Neural-network predictions for materials that may not exist

orthorhombic Ba3Pt3Zn(111) surface in Cmcm
functional: ML-DFT (r2SCAN)
surface energy: 0.57 J/m2

single-layer GaTe on a MoSi2(110) electrode
functional: ML-r2SCAN+rVV10
unrelaxed work of separation: 0.81 J/m²

interface between Bi(0001) and MoSi-terminated Mo3Si(001)
functional: ML-r2SCAN+rVV10
remark: this method failed a lab check
work of separation: 1.58 J/m²

CdGeAsP in Cc, Li on Cd's site
functional: ML-DD-RSH-CAM
remark: further charges may be stable
transition level above valence band (0/-1): 0.00 eV

ZrGe8Te7S3 in P4mm
functional: ML-r2SCAN+rVV10
electron effective mass: 0.29 m_e

orthorhombic Pd5Ru(010) surface in Cmmm
functional: ML-DFT (r2SCAN)
adsorption energy of O by r2SCAN: 1.21 eV

BiOF(001) (P4/nmm) covered by InS(100) (Pnnm)
functional: ML-r2SCAN+rVV10 with HSE06 band edges
valence offset (film less substrate): 1.17 eV

triclinic Na2W2O3(O2)4·3H2O in P-1
functional: ML-DFT (r2SCAN)
electron effective mass: 13.6 m_e

tetragonal As16Co3La6Mo5 in I4/m
functional: ML-DFT (r2SCAN)
remark: without LO-TO splitting
highest zone-center phonon: 303 cm-1

tetragonal Al9MgNi2 in I41/amd
functional: ML-DFT (r2SCAN)
estimated band gap: 0.00 eV

Cu5Co4AlO10 in P-43m
functional: ML-r2SCAN+U
estimated band gap: 1.08 eV

tetragonal InMg4Sr15 in P4/mmm
functional: ML-DFT (r2SCAN)
estimated band gap: 0.00 eV

Nb2PS10 in P21212, Se on S's site, in the growth that favours it most
functional: ML-r2SCAN+rVV10 with HSE06 band edges
remark: further charges may be stable
formation energy with Fermi level in mid gap: 0.07 eV

monolayer GeS on PtTe2
functional: ML-r2SCAN+rVV10
unrelaxed work of separation: 0.33 J/m²

amorphous As30Sb14Se56
functional: an ML model of a learned potential
density: 4.56 g/cm³

Y8Lu7GaO24 in P-1
functional: ML-DFT (r2SCAN)
formation energy: -3.73 eV/atom